Calculated results with some random noise added

Within approximate hybrid DFT (HSE06), the Ca<sub>Al</sub>–N<sub>O</sub> center in alpha-Al<sub>2</sub>O<sub>3</sub> (space group R-3c) is found to have a binding energy E<sub>b</sub> for (Ca<sub>Al</sub>-N<sub>O</sub>)<sup>×</sup> formed from Ca<sub>Al</sub>′ + N<sub>O</sub><sup>•</sup> (energy cost of separating the pair) of 1.13 eV.
Within approximate hybrid DFT (HSE06), the In<sub>Hf</sub>–H<sub>i</sub> center in monoclinic HfO<sub>2</sub> is found to have a binding energy E<sub>b</sub> for E<sub>F</sub> at midgap (energy cost of separating the pair) of 0.14 eV.
Within approximate hybrid DFT (HSE06), the C<sub>Si</sub>–Na<sub>i</sub> center in α-quartz SiO<sub>2</sub> (space group P3<sub>2</sub>21) (remark: the host may rearrange around C_Si–Na_i(-1); C_Si–Na_i can rearrange into a lower defect; the host may rearrange around Na_i(-1)) is found to have a binding energy E<sub>b</sub> for (C<sub>Si</sub>-Na<sub>i</sub>)′ formed from C<sub>Si</sub><sup>×</sup> + Na<sub>i</sub>′ (energy cost of separating the pair) of 2.07 eV.